According to ML-r2SCAN+rVV10, As3TeS6 (P21/m) has a bare plasma frequency ω_pl of 1.52 eV.